These calculated values have been blurred a little, so none is exact.

Evaluating the double acceptor level (1−/2−) below Ec for Nb on Zr's site next to interstitial O in monoclinic ZrO2 (P21/c) with approximate HSE06 gives about 0.93 eV.
The approximate HSE06 double acceptor level (1−/2−) below Ec for the complex formed by carbon incorporated on the silicon sublattice and titanium incorporated on the silicon sublattice in β-Si₃N₄ is 1.55 eV.
At the approximate HSE06 level, the donor level (1+/0) below Ec for a germanium–silicon divacancy in zinc-blende Si₀.₅Ge₀.₅ (ordered alloy phase) (remark: v_Ge–v_Si(0) can rearrange into a lower defect; v_Ge–v_Si can rearrange into a lower defect) is about 1.18 eV.
Next is silicon incorporated on the yttrium sublattice in cubic Y₂O₃ (Ia3̄) (remark: some electrons of Si_Y(-2) may be the host's own), where approximate HSE06 puts the double acceptor level (1−/2−) below Ec at -0.3 eV.
Approximate HSE06 puts the transition level (2−/4−) below Ec for the complex formed by magnesium incorporated on the hafnium sublattice and magnesium incorporated on the hafnium sublattice in ordered Hf₀.₅Zr₀.₅O₂ (Pc, ordered alloy phase) (remark: the host may rearrange around Mg_Hf–Mg_Hf(-2); Mg_Hf–Mg_Hf(-4) can rearrange into a lower defect; Mg_Hf–Mg_Hf(-4) may not be converged) at 4.0 eV.
With exchange and correlation described by approximate HSE06, the acceptor level (0/1−) below Ec for the complex formed by a boron-on-nitrogen antisite and a missing nitrogen atom in h-BN (remark: B_N–v_N(-1) has rearranged away from the named sites) is 1.86 eV.
With approximate HSE06, the double acceptor level (1−/2−) below Ec for carbon incorporated on the oxygen sublattice in hexagonal La₂O₃ is about 1.80 eV.
Approximate HSE06 predicts the triple acceptor level (2−/3−) below Ec for a sulfur–tungsten divacancy in 2H-WS₂ (remark: v_S–v_W(-3) may not be converged; at or just beyond a band edge in HSE06) to be 0.61 eV.
With approximate HSE06, the transition level (2+/0) below Ec for the complex formed by sulfur incorporated on the oxygen sublattice and tin incorporated on the hafnium sublattice in m-HfO₂ (remark: a level of S_O–Sn_Hf may be missing) is 3.7 eV.
What does approximate HSE06 give for the acceptor level (0/1−) below Ec of the complex formed by hafnium incorporated on the lanthanum sublattice and zirconium incorporated on the lanthanum sublattice in A-type La₂O₃ (remark: a level of Hf_La–Zr_La(-1) may be missing)? 0.20 eV.
Next is the complex formed by lutetium incorporated on the hafnium sublattice and silicon incorporated on the hafnium sublattice in baddeleyite-type HfO₂ (remark: the host may rearrange around Lu_Hf–Si_Hf(+1)), where approximate HSE06 puts the donor level (1+/0) below Ec at 5.36 eV.
Next is the complex formed by carbon incorporated on the nitrogen sublattice and magnesium incorporated on the boron sublattice in c-BN, where approximate HSE06 puts the donor level (1+/0) below Ec at 5.71 eV.
The approximate HSE06 result for the triple donor level (3+/2+) below Ec of the complex formed by chlorine incorporated on the carbon sublattice and titanium incorporated on the silicon sublattice in 4H-SiC is 1.59 eV.
Going by approximate HSE06, the donor level (1+/0) below Ec for F on O's site next to N on O's site in β-Ga2O3 (C2/m) should be 2.37 eV.
The approximate HSE06 prediction for the transition level (3−/5−) below Ec of the complex formed by tantalum incorporated on the hafnium sublattice and hydrogen at an interstitial site in ferroelectric orthorhombic HfO₂ (remark: some electrons of Ta_Hf–H_i(-5) may be the host's own) is about 0.80 eV.
The approximate HSE06 result for the double acceptor level (1−/2−) below Ec of B on C's site next to Be on Si's site in 4H-SiC (P63mc) (remark: B_C–Be_Si can rearrange into a lower defect) is about 1.67 eV.
